| Formula | Space group | Theory | Result |
|---|---|---|---|
| Fe2PdBr6F2 | P-3 | ML-r2SCAN+U+rVV10 | hole eff. mass (c direction) 6.8 m0 |
| N2OSc2Y | P3m1 | ML-r2SCAN | cohesive energy of the solid 6.61 eV atom⁻¹ |